Approximate values: calculated results with some random noise added.

With exchange and correlation described by approximate DFT-r2SCAN, the E_seg (relative to bulk In₀.₅Al₀.₅As) for tin incorporated on aluminum, gallium or indium sites at the interface between In₀.₅Al₀.₅As and the In₀.₅Ga₀.₅As(001) substrate (1.44 x 10^14 cm^-2) is -0.03 eV.
Within the approximate DFT-r2SCAN approximation, the E_seg (relative to bulk AlAs) for the AlAs/GaAs(001) heterojunction with an interfacial Te_As defect (1.56 x 10^14 cm^-2) takes the value about 0.0 eV.
Note that the approximate DFT-r2SCAN energy change on moving the impurity from bulk germanium to the interface for substitutional N on Ge or Si sites at the Ge/Si₀.₂₅Ge₀.₇₅(001) interface (0.79 x 10^14 cm^-2) (remark: another sort of site lies lower; the alloy is an ordered stand-in) is -0.16 eV.
According to approximate DFT-HSE06, the energy change on moving the impurity from bulk germanium to the interface for P incorporated on Ge or Si sites at the boundary between the Ge layer and the underlying Si(111) (1.95 x 10^14 cm^-2) equals -0.37 eV.
Q: What is the approximate DFT-r2SCAN E_seg (relative to bulk Si₀.₅Ge₀.₅) for interstitial chlorine at the interface of Si₀.₅Ge₀.₅ grown on (111)-oriented silicon (1.95 x 10^14 cm^-2) (remark: the alloy is an ordered stand-in)? A: 0.06 eV.
For substitutional Pb on Ge or Si sites at the Si₀.₇₅Ge₀.₂₅/Si(001) interface (0.84 x 10^14 cm^-2) (remark: the alloy is an ordered stand-in), the E_seg (relative to bulk Si₀.₇₅Ge₀.₂₅) expected from approximate DFT-r2SCAN is 0.00 eV.
In approximate DFT-r2SCAN, the energy change on moving the impurity from bulk germanium to the interface associated with Se incorporated on Ge or Si sites at the boundary between the Ge layer and the underlying Si(001) (1.69 x 10^14 cm^-2) is -0.16 eV.
With approximate DFT-HSE06, the energy change on moving the impurity from bulk silicon to the interface for In incorporated on Ge or Si sites at the boundary between the Ge layer and the underlying Si(111) (1.95 x 10^14 cm^-2) is about -0.4 eV.
Entry for Pb in place of Ge or Si at the interface of Ge on Si(001) (1.69×10¹⁴ per cm²): approximate DFT-HSE06 energy change on moving the impurity from bulk germanium to the interface = about 0.02 eV.
The approximate DFT-r2SCAN prediction for the energy change on moving the impurity from bulk silicon to the interface of the Si/Si₀.₇₅Ge₀.₂₅(001) heterostructure with B replacing an interfacial Ge or Si atom (1.66 x 10^14 cm^-2) (remark: the alloy is an ordered stand-in) is -0.19 eV.
For Tl in place of Ge or Si at the interface of Ge on Si(111) (1.95×10¹⁴ per cm²), we find the approximate DFT-HSE06 energy change on moving the impurity from bulk silicon to the interface to be -0.38 eV.
In approximate DFT-r2SCAN, the E_seg (relative to bulk In₀.₂₅Ga₀.₇₅As) associated with substitutional Zn on the Ga or In site at the In₀.₂₅Ga₀.₇₅As/GaAs(001) heterointerface (0.78 x 10^14 cm^-2) is 0.10 eV.
[approximate DFT-HSE06] The energy change on moving the impurity from bulk germanium to the interface for substitutional Be on Ge or Si sites at the Si₀.₅Ge₀.₅/Ge(001) interface (1.55 x 10^14 cm^-2) (remark: the alloy is an ordered stand-in) is 0.0 eV.
At the approximate DFT-r2SCAN level, the energy change on moving the impurity from bulk silicon to the interface for Cl as an interstitial at the interface of Si0.75Ge0.25 on Si(110) (1.19×10¹⁴ per cm²) (remark: the alloy is an ordered stand-in) is -0.11 eV.
Density functional theory with approximate DFT-HSE06 puts the E_seg (relative to bulk In₀.₅Al₀.₅As) for tin incorporated on aluminum, gallium or indium sites at the interface between In₀.₅Al₀.₅As and the In₀.₅Ga₀.₅As(001) substrate (1.44 x 10^14 cm^-2) at about -0.06 eV.
Note that the approximate DFT-r2SCAN energy change on moving the impurity from bulk silicon to the interface for Zn incorporated on Ge or Si sites at the boundary between the Ge layer and the underlying Si(001) (0.84 x 10^14 cm^-2) is about -0.9 eV.
Question: For Te in place of Ge or Si at the interface of Si0.75Ge0.25 on Si(001) (1.69×10¹⁴ per cm²) (remark: the alloy is an ordered stand-in), what is the E_seg (relative to bulk Si₀.₇₅Ge₀.₂₅) in approximate DFT-HSE06? Answer: about 0.01 eV.
For Cu as an interstitial at the interface of GaAs on Ge(001) (1.55×10¹⁴ per cm²) (remark: another sort of site lies lower), the E_seg (relative to bulk GaAs) at the approximate DFT-r2SCAN level of theory is -0.3 eV.
